# Properties predicted by machine learning for real and hypothetical materials

SrLaZnCu5 (F-43m) by ML-r²SCAN -> ΔEf -0.1 eV per atom